# Values estimated by a neural network for known or invented materials

FeMo2NiO6 (C2/c, no. 15) by ML-r2SCAN+U → Pugh's ratio B/G 2.80